{"formula": "C16H16LaO5S", "sg": "Cmc21, no. 36", "xc": "ML-r2SCAN+rVV10", "estimated band-gap energy [eV]": 3.04}
{"formula": "amorphous dinitrogen pentoxide deposited on gallium nitride", "xc": "ML-r2SCAN with hybrid band edges", "remark": "a learned potential made the glass; this method failed a lab check", "conduction band lineup (insulator measured from the semiconductor) [eV]": 2.66}